Machine-learning estimates, not calculations

ML-estimated HSE06 run on wurtzite GaN (space group P63mc), Re_Ga substitution beside substitutional cadmium on the gallium sublattice finished: stabilization energy of the pair in Cd_Ga(-1) + Re_Ga(+1) → Cd_Ga–Re_Ga(0) = 0.71 eV
ML-predicted HSE06 run on bixbyite In2O3 (space group Ia-3), N on O's site next to interstitial Fe finished: binding energy of the neutral pair = 1.44 eV
ML-estimated HSE06 run on diamond cubic Si (space group Fd-3m), Ag at a Si site paired with an O_i interstitial finished: binding energy (positive if they attract) (between neutral defects) = 0.5 eV
ML-predicted HSE06 run on wurtzite AlN (space group P63mc), B on Al's site next to interstitial vanadium (V, which isn't a vacancy) finished: E_bind ((B_Al-vanadium_i)[2+] formed from B_Al[0] + vanadium_i[2+], positive = bound) = 1.21 eV
ML-predicted HSE06 run on rock-salt MgO, K on the Mg sublattice paired with the Cl_i defect at nearest-neighbour distance finished: fixed-charge binding energy (q = +2) = 0.39 eV
surrogate HSE06 run on monoclinic ZrO2 (space group P21/c), Sn substituting for Zr next to Y on the Zr site finished: energy released by the reaction Sn_Zr(0) + Y_Zr(0) → Sn_Zr–Y_Zr(0) = 0.29 eV
ML-estimated HSE06 run on c-BAs, complex of an interstitial N atom and the Ca-on-B substitution at nearest-neighbour separation finished: binding energy (positive if they attract) (Fermi level at the conduction band's bottom) = -0.28 eV
surrogate HSE06 run on 4H-SiC, one Mn atom in an interstitial position paired with N substituting for C at nearest-neighbour distance finished: reaction energy gain for N_C(+1) + Mn_i(+2) → N_C–Mn_i(+3) = -0.98 eV
estimated HSE06 run on anatase TiO2 (space group I41/amd), F_O-Fe_Ti pair finished: stabilization energy of the pair in F_O(+1) + Fe_Ti(0) → F_O–Fe_Ti(+1) = 0.1 eV
ML-estimated HSE06 run on α-Ge, complex of nitrogen substituting for germanium and phosphorus substituting for germanium finished: neutral binding energy = 1.47 eV
estimated HSE06 run on crystalline InGaZnO4, with Ga and Zn ordered in rows, complex of one H atom in an interstitial position and Ta occupying one Zn site at nearest-neighbour separation finished: defect-pair binding energy for Ta_Zn(+2) + H_i(+1) → Ta_Zn–H_i(+3) = -0.5 eV
ML-predicted HSE06 run on β-Si3N4, Nb on Si's site next to Zn on Si's site finished: neutral-state association energy = 3.47 eV